Surrogate-model predictions

crystal & functional & remark & ideal work of separation (W$_{sep}$) [J m⁻²] \\
\hline
Al$_{3}$Sc(111)/CeO$_{2}$(110) (fluorite structure) & ML-predicted r²SCAN+rVV10 & this method failed a lab check: a work of adhesion's change between two substrates & 2.12 \\